At the ML-r2SCAN meta-GGA level, ZrO$_2$ covered by Ti$_3$Au (remark: a learned potential made the glass) shows a unrelaxed work of separation of 3.84 J/m². At the ML-r2SCAN meta-GGA level, SrPtPO$_6$ (P312, No. 149) shows a plasma frequency of 0.70 eV. According to ML-r2SCAN meta-GGA, the Ca_Cu + Cu_Ca antisite pair in CaCu$_2$Al (R$\bar{3}$m, No. 166) (charge: 0) has an energy to exchange two nearby atoms of 2.56 eV. At the ML-DD-RSH-CAM level, Bi on Ge's site in GeS2 (I-42d) (remark: further charges may be stable) shows a transition level above valence band (0/-1) of 2.10 eV. At the ML-r2SCAN meta-GGA level, LaHo2Th2Pt (P-3m1) shows a shear modulus of 26.8 GPa. At the ML-HSE06 hybrid DFT level, a S$_{\mathrm{F}}$ center in BaF$_2$ (Fm$\bar{3}$m, No. 225) (remark: further charges may be stable) shows a transition level above valence band (0/-1) of 4.81 eV. According to ML-r²SCAN+rVV10, KSmSe$_2$ (R$\bar{3}$m, No. 166) (at 300 K) has an isotopically pure lattice thermal conductivity of 4.2 W/(m K). According to ML-r2SCAN meta-GGA, Zr$_2$TcN$_3$ (Fm$\bar{3}$m, No. 225) has a mean linear thermal expansion at 300 K of 7.4 ppm/K.